Output of a DFT surrogate for real and hypothetical materials.

ML-r²SCAN run on trigonal Cs3U2NpS9 [P-3m1] finished: shear modulus = 29.0 GPa
ML-r2SCAN+rVV10 run on InAlCl6 [C2] finished: shear modulus = 12.0 GPa